{"formula": "Gd2WO6", "sg": "#29", "xc": "ML-DFT-PBEsol", "optical permittivity ε_opt": 4.9}
{"formula": "BaF2 (111)/TiPtGe (100) heterointerface", "xc": "ML-r²SCAN+rVV10 with HSE06 band edges", "E_v(BaF2) - E_v(TiPtGe) [eV]": -5.7}
{"formula": "Ga2RhTe", "sg": "#164", "case": "(0001) surface", "xc": "an ML model of the study of adsorption in HSE06 (starting from r²SCAN's structures)", "HSE06 ΔE_ads(O) [eV]": 2.5}
{"formula": "GaS monolayer in contact with Pb (111)", "xc": "ML-r²SCAN+rVV10", "ideal work of separation (unrelaxed) [J/m2]": 0.3}
{"formula": "KIrZnH6", "sg": "#156", "case": "temperature: 300", "xc": "ML-DFT-r2SCAN", "lattice contribution to the thermal conductivity at 300 K (directional average, single isotope per element, r2SCAN + BTE) [W/(m·K)]": 3.2}
{"formula": "HgMn3O7", "sg": "#2", "case": "(001) surface", "xc": "an ML model of the study of adsorption in HSE06+D4 (starting from r²SCAN's structures)", "E_ads of H2O (HSE06+D4) [eV]": -1.0}
{"formula": "Ca2MgIrO6", "sg": "#12", "xc": "ML-DFT-r2SCAN", "electron effective mass m* [m₀]": 1.3}
{"formula": "CaS (100)/ε-GaSe (0001) heterointerface", "xc": "ML-r²SCAN+rVV10 with HSE06 band edges", "E_v(CaS) - E_v(GaSe) [eV]": 0.0}
{"formula": "a-HfO2 covered by crystalline AlNb", "xc": "ML-DFT-r2SCAN", "remark": "a learned potential made the glass", "work of separation W_sep without relaxation [J/m2]": 2.5}
{"formula": "Ca3NiAu", "sg": "#12", "xc": "ML-DFT-r2SCAN", "rigidity modulus [GPa]": 15}
{"formula": "AlP0.3125Sb0.6875/Al0.625Ga0.375Sb on InP(001)", "xc": "ML-HSE06 + SOC", "remark": "this method failed a lab check", "E_c(Al0.625Ga0.375Sb) - E_c(AlP0.3125Sb0.6875) [eV]": 0.1}
{"formula": "Zr6Pd2Ag", "sg": "#139", "case": "(001) surface", "xc": "ML-DFT-r2SCAN", "work function Φ [eV]": 4.2}
{"formula": "melt-quenched amorphous Ti32Sb26P42 (at.%)", "xc": "ML-r²SCAN+rVV10", "remark": "a learned potential made the glass", "energy of formation [eV per atom]": -0.4}
{"formula": "LaScS2", "sg": "#166", "xc": "ML-rev-vdW-DF2", "predicted E_gap [eV]": 0.0}
{"formula": "a-Ge0.6Zr0.4O2/InAs heterojunction", "xc": "ML-r²SCAN with hybrid band edges", "remark": "a learned potential made the glass; this method failed a lab check", "conduction band offset (Ge0.6Zr0.4O2 relative to InAs) [eV]": 2.8}
{"formula": "AgRh", "sg": "P-6m2", "case": "(10-10) surface", "xc": "ML-DFT-r2SCAN", "specific surface energy [J/m2]": 1.4}
{"formula": "Sc4Rh7Ge6", "sg": "#229", "xc": "ML-DFT-r2SCAN", "direction-averaged coefficient of linear thermal expansion (CLTE) at 300 K [ppm/°C]": 10}
{"formula": "melt-quenched amorphous (Ta2O5)0.408(HfO2)0.423(TiO2)0.169", "xc": "ML-r²SCAN+rVV10", "remark": "a learned potential made the glass", "mass density [g/cm3]": 7.7}
{"formula": "ZnSe (110) with a VTc (111) overlayer", "xc": "ML-r²SCAN+rVV10", "remark": "this method failed a lab check", "interface separation energy [J/m2]": 2.2}
{"formula": "β-Al0.25In0.25Ga1.5O3/β-In0.25Ga1.75O3 on β-Al1.25In0.25Ga0.5O3(010)", "xc": "an ML model of a dielectric-dependent hybrid + SOC", "remark": "this method failed a lab check", "E_v(β-Al0.25In0.25Ga1.5O3) - E_v(β-In0.25Ga1.75O3) [eV]": 0.0}
{"formula": "C10H8N2O4S", "sg": "#2", "xc": "ML-r²SCAN+rVV10", "direction-averaged coefficient of linear thermal expansion (CLTE) at 300 K [ppm/°C]": 20}
{"formula": "SnO monolayer in contact with NiSi2 (111)", "xc": "ML-r²SCAN+rVV10", "ideal work of separation (unrelaxed) [J/m2]": 0.9}
{"formula": "ZrTa3Nb2", "sg": "#65", "case": "(131) surface", "xc": "ML-DFT-PBEsol", "specific surface energy [J/m2]": 2.3}
{"formula": "a-Ni61Fe30B9 (at.%)", "xc": "ML-DFT-r2SCAN", "remark": "a learned potential made the glass", "mass density [g/cm3]": 8.3}
{"formula": "junction between YInO3 and NaSbO3, strained to BaZrO3 (001)", "xc": "an ML model of a dielectric-dependent hybrid + SOC", "remark": "this method failed a lab check", "E_c(NaSbO3) - E_c(YInO3) [eV]": -2.6}
{"formula": "Mo3Be", "sg": "#57", "xc": "ML-DFT-r2SCAN", "predicted E_gap [eV]": 0.0}
{"formula": "amorphous Sb19Te68Se13", "xc": "ML-r²SCAN+D3", "remark": "a learned potential made the glass", "predicted energy gap excluding band tails [eV]": 0.9}
{"formula": "pyrite-type PdSe2", "case": "(111) surface", "xc": "ML-r²SCAN+rVV10", "specific surface energy [J/m2]": 0.6}
{"formula": "amorphous Y66Zr21Si13 oxide", "xc": "ML-r²SCAN with HSE06's shift", "remark": "a learned potential made the glass; this method failed a lab check", "predicted E_Tauc [eV]": 5.4}
{"formula": "Ti4PdBa", "sg": "P4/mmm", "case": "(103) surface", "xc": "ML-DFT-r2SCAN", "work function Φ [eV]": 3.1}
{"formula": "Hg in Al at 550 K", "xc": "ML-DFT-r2SCAN", "ΔG_seg (bulk → GB) [eV]": -0.4}
{"formula": "a-HfO2 covered by Tc3Ti", "xc": "ML-DFT-r2SCAN", "remark": "a learned potential made the glass", "work of separation W_sep without relaxation [J/m2]": 3.0}